Q: What does an ML model of a dielectric-dependent hybrid+SOC give for NaNb0.75Sb0.25O3/K0.5Na0.5SbO3 on SrHfO3(001) (remark: this method failed a lab check)?
A: The VBO (first layer relative to the second layer) is 0.30 eV.

Task: estimate the ML model of a dielectric-dependent hybrid+SOC result for the PbSnO3/LaAlO3 interface (substrate: BiLuO3(001)) (remark: this method failed a lab check).
Answer: VBO (first layer relative to the second layer) 0.37 eV

Q: What does an ML model of a dielectric-dependent hybrid+SOC give for LaAl0.75Ga0.25O3/AgTaO3 on NaTa0.5Sb0.5O3(001) (remark: this method failed a lab check)?
A: The VBO (first layer relative to the second layer) is -0.73 eV.

Task: estimate the ML model of a dielectric-dependent hybrid+SOC result for the CaSnO3/Ca0.5Sr0.5HfO3 interface (substrate: SrSnO3(001)) (remark: this method failed a lab check).
Answer: VBO (first layer relative to the second layer) -0.21 eV

Q: What does an ML model of a dielectric-dependent hybrid+SOC give for PbGeO3/BaSnO3 on LaAl0.5Y0.5O3(001) (remark: this method failed a lab check)?
A: The VBO (first layer relative to the second layer) is 1.40 eV.

Q: What does an ML model of a dielectric-dependent hybrid+SOC give for the BaTi0.75Hf0.25O3/PbHf0.5Zr0.5O3 interface (substrate: Sr0.5Pb0.5ZrO3(001)) (remark: this method failed a lab check)?
A: The VBO (first layer relative to the second layer) is -0.58 eV.

Q: What does an ML model of a dielectric-dependent hybrid+SOC give for CaSn0.25Ti0.75O3/KNbO3 on Sr0.5Pb0.5SnO3(001) (remark: this method failed a lab check)?
A: The VBO (first layer relative to the second layer) is -0.30 eV.

Task: estimate the ML model of a dielectric-dependent hybrid+SOC result for the Ag0.5K0.5NbO3/BaTiO3 interface (substrate: SrTiO3(001)) (remark: this method failed a lab check).
Answer: VBO (first layer relative to the second layer) 0.16 eV

Task: estimate the ML model of a dielectric-dependent hybrid+SOC result for the β-Al0.75In0.5Ga0.75O3/β-In0.25Al0.75GaO3 interface (substrate: β-Al0.25Ga1.75O3(010)) (remark: this method failed a lab check).
Answer: VBO (first layer relative to the second layer) 0.04 eV

Q: What does an ML model of a dielectric-dependent hybrid+SOC give for Ba0.5Ca0.5ZrO3/PbHfO3 on PbSnO3(001) (remark: this method failed a lab check)?
A: The VBO (first layer relative to the second layer) is -1.28 eV.

Q: What does an ML model of a dielectric-dependent hybrid+SOC give for BaZrO3/La0.5Y0.5Al0.75Ga0.25O3 on Sr0.5Pb0.5TiO3(001) (remark: this method failed a lab check)?
A: The VBO (first layer relative to the second layer) is -0.18 eV.

Q: What does an ML model of a dielectric-dependent hybrid+SOC give for Ba0.5Pb0.5HfO3/AgNbO3 on La0.5Bi0.5Al0.25In0.75O3(001) (remark: this method failed a lab check)?
A: The VBO (first layer relative to the second layer) is -0.22 eV.